# Output of a DFT surrogate for real and hypothetical materials (not calculations)

Calculations on MgTe2(110) (Pa-3) covered by Gd3GaO6(110) (Cmc2_1) with ML-r2SCAN+rVV10 with HSE06 band edges (remark: 4f levels left out) yield a hole barrier from Gd3GaO6 into MgTe2 of -2.19 eV.

With ML-r2SCAN+rVV10 with HSE06 band edges, we obtain for ScTaO4(010) (P2/c) covered by BaZnO2(10-10) (P3_121) a hole barrier from BaZnO2 into ScTaO4 of 1.11 eV.

Calculations on Immm Na2PtO2(011) on P-3m1 PtS2(0001) with ML-r2SCAN+rVV10 with HSE06 band edges yield a hole barrier from Na2PtO2 into PtS2 of 0.02 eV.

Calculations on LiRhO2(0001) (R-3m) covered by Ge2Sb2Te5(0001) (P-3m1) with ML-r2SCAN+rVV10 with HSE06 band edges yield a hole barrier from Ge2Sb2Te5 into LiRhO2 of 0.70 eV.

Calculations on Fm-3m CaO(100) on P-3m1 CaCd2P2(10-11) with ML-r2SCAN+rVV10 with HSE06 band edges yield a hole barrier from CaO into CaCd2P2 of -2.30 eV.

Calculations on NdAlO3(110) (Pm-3m) covered by GaP(110) (F-43m), lattice match 2 with ML-r2SCAN+rVV10 with HSE06 band edges (remark: 4f levels left out) yield a hole barrier from GaP into NdAlO3 of 3.26 eV.

With ML-r2SCAN+rVV10 with HSE06 band edges, we obtain for LaScO3(100) (Pnma) covered by Sr2ZnN2(001) (I4/mmm) a hole barrier from Sr2ZnN2 into LaScO3 of 3.03 eV.

Calculations on V2O5(001) (P2_1/m) covered by CeO2(111) (Fm-3m) with ML-r2SCAN+rVV10 with HSE06 band edges yield a hole barrier from CeO2 into V2O5 of 1.84 eV.

With ML-r2SCAN+rVV10 with HSE06 band edges, we obtain for P42/mnm SnO2(110) on P63/mmc YCuO2(11-20) a hole barrier from SnO2 into YCuO2 of -2.24 eV.

Calculations on PbTiO3(100) (P4mm) covered by Cs2HgO2(001) (I4/mmm), lattice match 2 with ML-r2SCAN+rVV10 with HSE06 band edges yield a hole barrier from Cs2HgO2 into PbTiO3 of -0.44 eV.

Calculations on Ba2ZrO4(001) (I4/mmm) covered by Ba2ZnSb2(011) (Ibam) with ML-r2SCAN+rVV10 with HSE06 band edges yield a hole barrier from Ba2ZnSb2 into Ba2ZrO4 of 2.94 eV.

With ML-r2SCAN+rVV10 with HSE06 band edges, we obtain for GdOSe(201) (Cmce) covered by BaHfN2(001) (P4/nmm) (remark: 4f levels left out) a hole barrier from BaHfN2 into GdOSe of 0.37 eV.

Calculations on TlCl(100) (Pm-3m) covered by MgMoO4(010) (C2/m) with ML-r2SCAN+rVV10 with HSE06 band edges yield a hole barrier from MgMoO4 into TlCl of -2.62 eV.

Calculations on InGaSb2(100) (P-4m2) [zincblende (110)] covered by Ar(100) (Fm-3m) with ML-r2SCAN+rVV10 with HSE06 band edges yield a hole barrier from Ar into InGaSb2 of -6.44 eV.

With ML-r2SCAN+rVV10 with HSE06 band edges, we obtain for AgInO2(01-12) (R-3m) covered by AlTaO4(010) (Pbcn) a hole barrier from AlTaO4 into AgInO2 of -1.09 eV.

With ML-r2SCAN+rVV10 with HSE06 band edges, we obtain for Fm-3m CaTe(100) on P-43n Ag3PO4(110) a hole barrier from CaTe into Ag3PO4 of 1.37 eV.

Calculations on P4/nmm BaHCl(101) on R-3m Cs2O(0001) with ML-r2SCAN+rVV10 with HSE06 band edges yield a hole barrier from BaHCl into Cs2O of -3.72 eV.

Calculations on InPS4(100) (I-4) covered by CuBSe2(101) (I-42d) with ML-r2SCAN+rVV10 with HSE06 band edges yield a hole barrier from CuBSe2 into InPS4 of 1.60 eV.

With ML-r2SCAN+rVV10 with HSE06 band edges, we obtain for Ga2Te5(121) (I4/m) covered by ZnS(110) (F-43m) a hole barrier from ZnS into Ga2Te5 of -0.93 eV.

Calculations on Pnnm FeAs2(001) on P42/mnm TiO2(100) with ML-r2SCAN+rVV10 with HSE06 band edges yield a hole barrier from FeAs2 into TiO2 of 2.29 eV.

Calculations on 4H SiC(0001)A covered by LaCuOS(001) (P4/nmm) with ML-r2SCAN+rVV10 with HSE06 band edges yield a hole barrier from LaCuOS into SiC of 0.44 eV.

With ML-r2SCAN+rVV10 with HSE06 band edges, we obtain for I4/mmm Ba2ZrO4(001) on P-43m Cu3NbSe4(110) a hole barrier from Ba2ZrO4 into Cu3NbSe4 of -0.85 eV.

Calculations on CsF(100) (Fm-3m) covered by Bi2O3(010) (P2_1/c) with ML-r2SCAN+rVV10 with HSE06 band edges yield a hole barrier from Bi2O3 into CsF of 2.13 eV.

Calculations on Mg3NF3(100) (Pm-3m) covered by Si3N4(10-10) (P6_3/m) with ML-r2SCAN+rVV10 with HSE06 band edges yield a hole barrier from Si3N4 into Mg3NF3 of 0.39 eV.